ML estimates for known or invented materials:

Crystal  Symmetry  Method  Result
sodium titanium chloride (NaTi2Cl6)  Pbca, no. 61  ML-r2SCAN+U+rVV10 and HSE06  high-frequency relative permittivity 3.69
zinc iron telluride (ZnFe3Te4)  P-43m, no. 215  ML-HSE06, on the structure from r2SCAN  ε_∞ (HSE06) 8.2
copper mercury beryllium bromide (Cu2HgBeBr4)  I-42m, no. 121  ML-r2SCAN  high-frequency relative permittivity 4.93
cesium iodide (CsI4)  P21/c, no. 14  ML-r2SCAN  ε_elec from r2SCAN 4.94
ordered Ba0.5Ca0.5Al4As4S  P-1, no. 2  ML-HSE06, on the structure from r2SCAN  ε_∞ (HSE06) 7.40
ordered Zn0.5Cd0.5Cl2O8  P21/c, no. 14  ML-HSE06  high-frequency relative permittivity 2.46
C4H2N2NiO5S  P21, no. 4  ML-HSE06  high-frequency relative permittivity 2.95
CaNi2O4  C2/m  ML-r2SCAN+U  high-frequency relative permittivity 6.08
Li4PtHfO6  C2  ML-PBE0  high-frequency relative permittivity 4.00
Cu3GeSi2O9  P31c, no. 159  ML-r2SCAN+U and HSE06  high-frequency relative permittivity 2.95
Sr4CO6  R-3c  ML-HSE06  high-frequency relative permittivity 3.18
ordered SrTe0.5S2.5  Cm, no. 8  ML-r2SCAN and r2SCAN+rVV10  high-frequency relative permittivity 7.64
Sr2BiSbO6  P21/c, no. 14  ML-HSE06  high-frequency relative permittivity 4.40
rubidium titanium oxide (Rb2Ti2O5)  C2/m, no. 12  ML-r2SCAN  ε_elec from r2SCAN 3.41
cesium potassium technetium oxide (Cs2KTc3O12)  Pca21, no. 29  ML-HSE06  high-frequency relative permittivity 2.65
Ca4AsNSe  I4mm, no. 107  ML-r2SCAN  ε_elec from r2SCAN 6.45
TeOC  R-3m  ML-HSE06, on the structure from r2SCAN+rVV10  ε_∞ (HSE06) 4.85
Rb2Mg6Ga2SiP8  P-1, no. 2  ML-r2SCAN  ε_elec from r2SCAN 6.67
sodium yttrium sulfide (NaYS2)  R-3m, no. 166  ML-r2SCAN  high-frequency relative permittivity 4.74
Ba2Co(AsO4)2  P21/c  ML-HSE06  high-frequency relative permittivity 2.97
SrSiF6  P63/mmc, no. 194  ML-r2SCAN  high-frequency relative permittivity 2.01
ordered Cs0.75Rb0.25SmS2  C2/m, no. 12  ML-r2SCAN and r2SCAN+rVV10  high-frequency relative permittivity 4.64
DyGdCuTiO6  P21  ML-HSE06, on the structure from r2SCAN+U  high-frequency relative permittivity 4.82
BaSe3  P-421m  ML-HSE06  high-frequency relative permittivity 6.90
CaNb4O11  P6322  ML-r2SCAN  high-frequency relative permittivity 5.64
Y2Sc2TiSi3O14  P4/nmm  ML-r2SCAN  high-frequency relative permittivity 3.72
Sr3Ce2Zr4Zn3N12  P-1, no. 2  ML-r2SCAN and r2SCAN+rVV10  high-frequency relative permittivity 8.3
K2SnHg3Ge4S14  C2/c  ML-r2SCAN and r2SCAN+rVV10  high-frequency relative permittivity 5.44
In3I4Br3Cl2  P-1  ML-HSE06  high-frequency relative permittivity 3.82
ordered Cs1.5Rb0.5AgAs  P-1, no. 2  ML-r2SCAN and r2SCAN+rVV10  high-frequency relative permittivity 6.28
barium thulium chromium oxide (BaTm2Cr2O7)  I4/mmm, no. 139  ML-r2SCAN  high-frequency relative permittivity 4.96
thallium calcium zirconium fluoride (TlCaZrF7)  P-1, no. 2  ML-HSE06  high-frequency relative permittivity 2.46